Estimated by a model fitted to DFT

Crystal & System & Theory & Remark & Location of ε(-2/-3) above the valence band edge [eV] \\
\hline
monoclinic HfO2 & B on the Hf sublattice and Sc on the Hf sublattice on neighbouring sites & ML-estimated HSE06 & shallow levels aren't counted & 5.4 \\